{"formula": "ZnBeSi2N4", "sg": "Cm", "xc": "ML-DFT (r2SCAN)", "bulk modulus B0 [GPa]": 227}
{"formula": "monoclinic ordered Cd0.5Zn0.5S0.75Se0.25", "sg": "C2", "xc": "ML-r²SCAN+rVV10", "bulk modulus B0 [GPa]": 68}
{"formula": "rhombohedral C11H6ClO3P", "sg": "R3", "xc": "ML-r²SCAN+rVV10", "bulk modulus B0 [GPa]": 11.0}
{"formula": "hexagonal CoPd3Ge2", "sg": "P-62m", "xc": "ML-DFT (r2SCAN)", "bulk modulus B0 [GPa]": 162}
{"formula": "Na3Li2IrO6", "sg": "C2/m", "xc": "ML-DFT (r2SCAN)", "bulk modulus B0 [GPa]": 73}
{"formula": "Na4BScTa2O10", "sg": "Cc", "xc": "ML-DFT (r2SCAN)", "bulk modulus B0 [GPa]": 117}
{"formula": "GaYO3", "sg": "I-4m2", "xc": "ML-DFT (r2SCAN)", "bulk modulus B0 [GPa]": 168}
{"formula": "cubic strontium magnesium tungstate", "xc": "ML-DFT (r2SCAN)", "bulk modulus B0 [GPa]": 147}